ML-DFT-r2SCAN predicts that tetragonal TlSbTe2 (301) (I4/mcm, No. 140) has a surface energy of 0.2 J/m².

ML-DFT-r2SCAN predicts that tetragonal PbHfO4 (321) (I4_1md, No. 109) has a surface energy of 1.3 J/m².